Surrogate-model predictions.

formula, functional, remark, interfacial work of separation [J/m^2]
Nb₃Te₄(101̄0) (P6₃/m) deposited on Pd₃S(001) (Cmcm), ML-r2SCAN+rVV10, this method failed a lab check, 1.98
"Fm-3m NdN(100) on R-3m Bi2GeTe4(0001), fit 2", ML-r2SCAN+rVV10, this method failed a lab check, 0.50
YSi₂(101̄1) (P6/mmm) deposited on NbIr₃(110) (Pm3̄m), ML-r2SCAN+rVV10, this method failed a lab check, 4.83
"YSb(100) (Fm3̄m) deposited on ThN(111) (Fm3̄m), coincidence cell 3", ML-r2SCAN+rVV10, this method failed a lab check, 1.94
Sr₃P₂O₈(0001) (R3̄m) deposited on Au(111) (Fm3̄m), ML-r2SCAN+rVV10, this method failed a lab check, 0.54
"ZnTe(110) (F4̄3m) deposited on BaSi₂O₅(100) (Pnma), coincidence cell 2", ML-r2SCAN+rVV10, this method failed a lab check, 0.20
Pmc21 AlInN2(100) [wurtzite (11-20)] on P-62m CaP(10-10), ML-r2SCAN+rVV10, this method failed a lab check, 1.82
Ba₃SnO(111) (Pm3̄m) deposited on PrOBr(001) (P4/nmm), ML-r2SCAN+rVV10, this method failed a lab check, 0.49
CoPt(100) (P4/mmm) deposited on Cu₂SnTe₃(101) (Imm2), ML-r2SCAN+rVV10, this method failed a lab check, 2.35
AlTi₄N₃(0001) (P6₃/mmc) deposited on TbHg(110) (Pm3̄m), ML-r2SCAN+rVV10, this method failed a lab check, 3.22
LaPt₂(111) (Fd3̄m) deposited on Ru(0001) (P6₃/mmc), ML-r2SCAN+rVV10, this method failed a lab check, 3.56
Sn(110) (I4₁/amd) deposited on Rh(100) (Fm3̄m), ML-r2SCAN+rVV10, this method failed a lab check, 3.79
Pa-3 MgSe2(110) on Fm-3m CoSi2(110), ML-r2SCAN+rVV10, this method failed a lab check, 1.60
FeSe₂(101) (Pnnm) deposited on SnO₂(100) (P4₂/mnm), ML-r2SCAN+rVV10, this method failed a lab check, 0.76
Yb(111) (Fm3̄m) deposited on TiN(100) (Fm3̄m), ML-r2SCAN+rVV10, this method failed a lab check, 1.71
"I4/mmm HfH2(101) on Fm-3m Cu(110), fit 2", ML-r2SCAN+rVV10, this method failed a lab check, 2.61
Im-3m Fe(110) on Pm-3n W(111), ML-r2SCAN+rVV10, this method failed a lab check, 5.36
TaSe₃(001) (P2₁/m) deposited on MoS₂(0001) (P6₃/mmc), ML-r2SCAN+rVV10, this method failed a lab check, 0.27
TaS₃(101̄) (P2₁/m) deposited on GdAlO₃(001) (Pnma), ML-r2SCAN+rVV10, this method failed a lab check, 0.49
SnTe(100) (Fm3̄m) deposited on HfZrO₄(001) (P2₁) [ferroelectric hafnia (100)], ML-r2SCAN+rVV10, this method failed a lab check, 0.52
SrPd₂(110) (Fd3̄m) deposited on AlP(111)A (F4̄3m), ML-r2SCAN+rVV10, this method failed a lab check, 2.21
Ga₂AsP(100) (P4̄m2) [zincblende (110)] deposited on Ti₃AlC(100) (Pm3̄m), ML-r2SCAN+rVV10, this method failed a lab check, 2.11
GeSb₂Te₄(0001) (R3̄m) deposited on SrTiO₃(100) (Pm3̄m), ML-r2SCAN+rVV10, this method failed a lab check, 0.38
TiIr₃(100) (Pm3̄m) deposited on YSe(100) (Fm3̄m), ML-r2SCAN+rVV10, this method failed a lab check, 3.10
HfSe₃(001) (P2₁/m) deposited on SiGe(110) (F4̄3m), ML-r2SCAN+rVV10, this method failed a lab check, 0.67
Ag₄SiO₄(110) (P4₂/n) deposited on Ga₂O₃(101̄1) (R3̄c), ML-r2SCAN+rVV10, this method failed a lab check, 1.22
Cmcm KCuO2(010) on Im-3m Ta(110), ML-r2SCAN+rVV10, this method failed a lab check, 1.62
KZnF₃(100) (Pm3̄m) deposited on Sr₂Sn(100) (Pnma), ML-r2SCAN+rVV10, this method failed a lab check, 1.97
P4/nmm NaMgAs(001) on Pm-3m BaZrO3(100), ML-r2SCAN+rVV10, this method failed a lab check, 1.11
BaZnF₄(010) (Cmc2₁) deposited on LuVO₄(100) (I4₁/amd), ML-r2SCAN+rVV10, this method failed a lab check, 0.80
"Fm-3m Rh(100) on Pm-3m Sr3BiN(110), fit 2", ML-r2SCAN+rVV10, this method failed a lab check, 1.64
"MnO₂(110) (P4₂/mnm) deposited on TiN(100) (Fm3̄m), coincidence cell 2", ML-r2SCAN+rVV10, this method failed a lab check, 2.78